Output of a DFT surrogate for possibly hypothetical materials (not calculations)

Calculations on crystalline TaC on top of a-HfSiO4 with ML-DFT (r2SCAN) (remark: a learned potential made the glass; this method failed a lab check) yield an EWF of 4.24 eV.

Calculations on Ti3Mo on top of a-ZrO2 with ML-DFT (r2SCAN) (remark: a learned potential made the glass; this method failed a lab check) yield an EWF of 3.77 eV.

With ML-DFT (r2SCAN), we obtain for crystalline RuTaC2 on top of a-HfO2, interfacial oxygen 7 nm⁻² (remark: a learned potential made the glass; this method failed a lab check) an EWF of 4.38 eV.

Calculations on HfZr on top of a-Al2O3 with ML-DFT (r2SCAN) (remark: a learned potential made the glass; this method failed a lab check) yield an EWF of 3.69 eV.

With ML-DFT (r2SCAN), we obtain for crystalline MoTaC2 on top of a-SiO2 (remark: a learned potential made the glass; this method failed a lab check) an EWF of 4.11 eV.

Calculations on MoSc on top of a-HfO2, interfacial oxygen 4.5 nm⁻² with ML-DFT (r2SCAN) (remark: a learned potential made the glass; this method failed a lab check) yield an EWF of 3.42 eV.

With ML-DFT (r2SCAN), we obtain for W3Nb on top of a-ZrO2 (remark: a learned potential made the glass; this method failed a lab check) an EWF of 3.97 eV.

Calculations on Re on amorphous HfO2 with ML-DFT (r2SCAN) (remark: a learned potential made the glass; this method failed a lab check) yield an EWF of 4.14 eV.

Calculations on crystalline Co3WN4 on top of a-SiO2 with ML-DFT (r2SCAN) (remark: a learned potential made the glass; this method failed a lab check) yield an EWF of 4.11 eV.

Calculations on GaSi3 on top of a-SiO2 with ML-DFT (r2SCAN) (remark: a learned potential made the glass; this method failed a lab check) yield an EWF of 4.12 eV.

Calculations on crystalline PtN on top of a-Al2O3 with ML-DFT (r2SCAN) (remark: a learned potential made the glass; this method failed a lab check) yield an EWF of 4.92 eV.

Calculations on crystalline W3Pt on top of a-Al2O3 with ML-DFT (r2SCAN) (remark: a learned potential made the glass; this method failed a lab check) yield an EWF of 4.62 eV.

Calculations on RuV on top of a-Al2O3 with ML-DFT (r2SCAN) (remark: a learned potential made the glass; this method failed a lab check) yield an EWF of 4.14 eV.

Calculations on Lu3Pt on top of a-HfO2 with ML-DFT (r2SCAN) (remark: a learned potential made the glass; this method failed a lab check) yield an EWF of 3.28 eV.

Calculations on crystalline NbVC2 on top of a-Al2O3, interfacial oxygen 4.5 nm⁻² with ML-DFT (r2SCAN) (remark: a learned potential made the glass; this method failed a lab check) yield an EWF of 4.13 eV.

Calculations on YBa on top of a-Al2O3, interfacial oxygen 7 nm⁻² with ML-DFT (r2SCAN) (remark: a learned potential made the glass; this method failed a lab check) yield an EWF of 3.09 eV.

Calculations on NbTc on top of a-ZrO2 with ML-DFT (r2SCAN) (remark: a learned potential made the glass; this method failed a lab check) yield an EWF of 3.99 eV.

With ML-DFT (r2SCAN), we obtain for Au3Hf on amorphous HfSiO4 (remark: a learned potential made the glass; this method failed a lab check) an EWF of 4.33 eV.

Calculations on crystalline Ta3RuC4 on top of a-Al2O3 with ML-DFT (r2SCAN) (remark: a learned potential made the glass; this method failed a lab check) yield an EWF of 4.02 eV.

Calculations on Ta3Os on top of a-HfO2 with ML-DFT (r2SCAN) (remark: a learned potential made the glass; this method failed a lab check) yield an EWF of 3.76 eV.

With ML-DFT (r2SCAN), we obtain for crystalline TiTaN2 on amorphous ZrO2 (remark: a learned potential made the glass; this method failed a lab check) an EWF of 3.65 eV.

With ML-DFT (r2SCAN), we obtain for N3Sr on amorphous ZrO2 (remark: a learned potential made the glass; this method failed a lab check) an EWF of 3.67 eV.

Calculations on crystalline Mo3ZrN4 on top of a-Al2O3 with ML-DFT (r2SCAN) (remark: a learned potential made the glass; this method failed a lab check) yield an EWF of 3.43 eV.

With ML-DFT (r2SCAN), we obtain for BiW on top of a-SiO2 (remark: a learned potential made the glass; this method failed a lab check) an EWF of 3.99 eV.

With ML-DFT (r2SCAN), we obtain for crystalline Nb3VN4 on top of a-Al2O3, interfacial oxygen 7 nm⁻² (remark: a learned potential made the glass; this method failed a lab check) an EWF of 5.84 eV.

With ML-DFT (r2SCAN), we obtain for Ir3Ta on top of a-ZrO2 (remark: a learned potential made the glass; this method failed a lab check) an EWF of 4.51 eV.

With ML-DFT (r2SCAN), we obtain for TcTi on top of a-Al2O3 (remark: a learned potential made the glass; this method failed a lab check) an EWF of 3.95 eV.

Calculations on Ni3Mg on amorphous Al2O3 with ML-DFT (r2SCAN) (remark: a learned potential made the glass; this method failed a lab check) yield an EWF of 3.76 eV.

With ML-DFT (r2SCAN), we obtain for crystalline Ti3Pt on top of a-HfSiO4 (remark: a learned potential made the glass; this method failed a lab check) an EWF of 4.05 eV.

Calculations on BiMo on top of a-HfSiO4, interfacial oxygen 2 nm⁻² with ML-DFT (r2SCAN) (remark: a learned potential made the glass; this method failed a lab check) yield an EWF of 4.60 eV.

Calculations on crystalline Pt3Ni on top of a-HfO2 with ML-DFT (r2SCAN) (remark: a learned potential made the glass; this method failed a lab check) yield an EWF of 5.19 eV.

Calculations on BaMg on top of a-HfSiO4, interfacial oxygen 2 nm⁻² with ML-DFT (r2SCAN) (remark: a learned potential made the glass; this method failed a lab check) yield an EWF of 3.64 eV.